Formula & Method & Remark & Valence-band edge of the first layer above that of the second layer [eV] \\
\hline
Cd$_{0.4375}$Mg$_{0.5625}$S$_{0.5}$Se$_{0.5}$/In$_{0.25}$Al$_{0.75}$As$_{0.75}$Sb$_{0.25}$ heterojunction (substrate: GaP$_{0.875}$Sb$_{0.125}$(001)) & ML-HSE06 with spin–orbit coupling & this method failed a lab check & -1.78 \\
AlGaAs (Al fraction 0.3125)/CdMgS (Cd fraction 0.125) heterojunction (substrate: InAs(001)) & ML-HSE06 with spin–orbit coupling & this method failed a lab check & 2.04 \\
In$_{0.4375}$Ga$_{0.5625}$As$_{0.3125}$P$_{0.6875}$/AlGaAs (Al fraction 0.875) heterojunction (substrate: GaAs(001)) & ML-HSE06 with spin–orbit coupling & this method failed a lab check & 0.23 \\
Hg$_{0.125}$Zn$_{0.5}$Mg$_{0.375}$S$_{0.375}$Se$_{0.625}$/GaAsSb (Sb fraction 0.3125) heterojunction (substrate: GaAs(110)) & ML-HSE06 with spin–orbit coupling & this method failed a lab check & -1.73 \\
AlAs0.875P0.125/In0.4375Al0.5625As0.5P0.5 on GaAs(001) & ML-HSE06 with spin–orbit coupling & this method failed a lab check & -0.15 \\
AlGaSb (Al fraction 0.875)/AlAsSb (Sb fraction 0.8125) heterojunction (substrate: InAs$_{0.625}$Sb$_{0.375}$(110)) & ML-HSE06 with spin–orbit coupling & this method failed a lab check & 0.07 \\
In$_{0.3125}$Ga$_{0.6875}$As$_{0.6875}$P$_{0.3125}$/Al$_{0.125}$Ga$_{0.875}$As$_{0.9375}$Sb$_{0.0625}$ heterojunction (substrate: GaAs(110)) & ML-HSE06 with spin–orbit coupling & this method failed a lab check & -0.08 \\
SnGe (Ge fraction 0.8125)/Si$_{0.5625}$Ge$_{0.3125}$Sn$_{0.125}$ heterojunction (substrate: Si(110)) & ML-HSE06 with spin–orbit coupling & this method failed a lab check & 0.53 \\
In$_{0.5}$Al$_{0.125}$Ga$_{0.375}$P/AlGaAs (Al fraction 0.5) heterojunction (substrate: InP(001)) & ML-HSE06 with spin–orbit coupling & this method failed a lab check & -0.23 \\
AlGaAs (Al fraction 0.5625)/GaAsSb (Sb fraction 0.4375) heterojunction (substrate: GaAs(001)) & ML-HSE06 with spin–orbit coupling & this method failed a lab check & -0.94 \\
AlGaSb (Al fraction 0.6875)/In$_{0.3125}$Al$_{0.0625}$Ga$_{0.625}$As heterojunction (substrate: GaSb(001)) & ML-HSE06 with spin–orbit coupling & this method failed a lab check & 0.09 \\
In$_{0.1875}$Al$_{0.125}$Ga$_{0.6875}$As/AlAsP (P fraction 0.875) heterojunction (substrate: GaP(001)) & ML-HSE06 with spin–orbit coupling & this method failed a lab check & 1.21 \\
Al0.75Ga0.25As/Al0.125Ga0.875Sb on GaAs(001) & ML-HSE06 with spin–orbit coupling & this method failed a lab check & -1.54 \\
InAlP (In fraction 0.6875)/MgS heterojunction (substrate: ZnTe(001)) & ML-HSE06 with spin–orbit coupling & this method failed a lab check & 1.78 \\
InAlAs (In fraction 0.3125)/InAlAs (In fraction 0.4375) heterojunction (substrate: InP(001)) & ML-HSE06 with spin–orbit coupling & this method failed a lab check & 0.00 \\
InAs0.5P0.5/GaAs on GaAs0.875Sb0.125(110) & ML-HSE06 with spin–orbit coupling & this method failed a lab check & 0.07 \\
MgSSe (Se fraction 0.875)/InAsP (P fraction 0.9375) heterojunction (substrate: InP(001)) & ML-HSE06 with spin–orbit coupling & this method failed a lab check & -1.41 \\
GaAsP (P fraction 0.0625)/GaPSb (Sb fraction 0.375) heterojunction (substrate: GaSb(110)) & ML-HSE06 with spin–orbit coupling & this method failed a lab check & -0.11 \\
In$_{0.125}$Al$_{0.125}$Ga$_{0.75}$As/Al$_{0.9375}$Ga$_{0.0625}$P$_{0.25}$Sb$_{0.75}$ heterojunction (substrate: InP(001)) & ML-HSE06 with spin–orbit coupling & this method failed a lab check & -0.13 \\
In$_{0.375}$Al$_{0.375}$Ga$_{0.25}$As$_{0.6875}$P$_{0.3125}$/AlGaAs (Al fraction 0.5625) heterojunction (substrate: InP(001)) & ML-HSE06 with spin–orbit coupling & this method failed a lab check & -0.09 \\
AlSb/InAs$_{0.4375}$P$_{0.375}$Sb$_{0.1875}$ heterojunction (substrate: CdTe(001)) & ML-HSE06 with spin–orbit coupling & this method failed a lab check & -0.04 \\
InGaAs (In fraction 0.5625)/In$_{0.5}$Ga$_{0.5}$As$_{0.625}$Sb$_{0.375}$ heterojunction (substrate: InP$_{0.875}$Sb$_{0.125}$(001)) & ML-HSE06 with spin–orbit coupling & this method failed a lab check & -0.34 \\
InAlP (In fraction 0.125)/AlGaAs (Al fraction 0.875) heterojunction (substrate: InP(001)) & ML-HSE06 with spin–orbit coupling & this method failed a lab check & -0.27 \\
In$_{0.125}$Al$_{0.6875}$Ga$_{0.1875}$As$_{0.875}$P$_{0.125}$/SiGe (Ge fraction 0.96875) heterojunction (substrate: Ge(110)) & ML-HSE06 with spin–orbit coupling & this method failed a lab check & -1.02 \\